| crystal | space group | functional | bulk modulus B0 [GPa] |
|---|---|---|---|
| Sr2Ca2AlZnRh2 | #111 | ML-r2SCAN+rVV10 | 37.5 |